Within an ML model of a learned potential, non-crystalline La2O3–SiO2–TiO2 (35.1 mol% La2O3, 56.8 mol% SiO2, 8.1 mol% TiO2) is found to have a mass per unit volume of 4.72 g/cm3.
Cd4Mg4Se16SnZn7 [No. 5] was studied in ML-r²SCAN, where its formation enthalpy equals -0.92 eV atom⁻¹.